# Surrogate-model predictions for real and hypothetical materials

The (02-3) surface of Y8Al7InO24 (P-1) was studied in ML-DFT (r2SCAN), where its valence band maximum below the vacuum level equals 6.55 eV.
Rb₃AsSe₃(210) surface (P2₁3, #198) was studied in ML-DFT (r2SCAN), where its valence band maximum below the vacuum level equals 3.66 eV.
The (100) surface of LaHf3WN7 (Fdd2) was studied in ML-DFT (r2SCAN), where its valence band maximum below the vacuum level equals 4.26 eV.
The (210) surface of PbLaCuS3 (Pnma) was studied in ML-DFT (r2SCAN), where its valence band maximum below the vacuum level equals 4.65 eV.
Within ML-r2SCAN+rVV10, PrKO₂(101̄4) surface (R3̄m, #166) (remark: 4f levels left out) is found to have a valence band maximum below the vacuum level of 3.91 eV.
Within ML-r2SCAN+rVV10, the (310) surface of Cs2PbGe (I-4c2) is found to have a valence band maximum below the vacuum level of 1.99 eV.
The (10-14) surface of BaTi(BO3)2 (R-3) was studied in ML-r2SCAN+U+rVV10, where its valence band maximum below the vacuum level equals 6.31 eV.
Within ML-DFT (r2SCAN), CaTl₂S₂(0001) surface (R3̄m, #166) is found to have a valence band maximum below the vacuum level of 4.31 eV.
WBe₃N₄(010) surface (P1̄, #2) was studied in ML-DFT (r2SCAN), where its valence band maximum below the vacuum level equals 5.91 eV.
EuAsO₂Br(210) surface (P2₁/m, #11) was studied in ML-DFT (r2SCAN), where its valence band maximum below the vacuum level equals 3.20 eV.
Within ML-r2SCAN+rVV10, Th₂CeO₆(121) surface (Immm, #71) is found to have a valence band maximum below the vacuum level of 6.32 eV.
Within ML-r2SCAN+rVV10, the (10-2) surface of Ag3BSe3 (P21/m) is found to have a valence band maximum below the vacuum level of 5.29 eV.